Learned estimates of DFT results.

Q: What does ML-r²SCAN give for the yttrium nickel platinum carbide Y2NiPtC [P4/mmm, #123]?
A: The reflectance (650 nm) is 50.6 %.

Q: What does ML-r²SCAN give for intermetallic CuCoW3 [P2_1/m, #11]?
A: The reflectance (650 nm) is 59.7 %.

Q: What does ML-r2SCAN+rVV10 give for the gold gallium bismuth antimonide Au4GaBi2Sb [I4/mmm, #139]?
A: The reflectance (650 nm) is 81.1 %.

Task: estimate the ML-r²SCAN result for Al16Zn9Ag3 [Cm].
Answer: reflectance (650 nm) 80.6 %

Task: estimate the ML-r²SCAN result for intermetallic Ba2MgGa4Nb3 [P-4m2, #115].
Answer: reflectance (650 nm) 53.2 %

Task: estimate the ML-r²SCAN result for Cu2Ga [Pnma].
Answer: reflectance (650 nm) 69.1 %

Q: What does ML-r²SCAN give for the nickel bismuth arsenide Ni2BiAs [P2_1/m, #11]?
A: The reflectance (650 nm) is 60.8 %.

Q: What does ML-r²SCAN give for Zn3CdIn16Sb16S4 [R-3m]?
A: The reflectance (650 nm) is 40.7 %.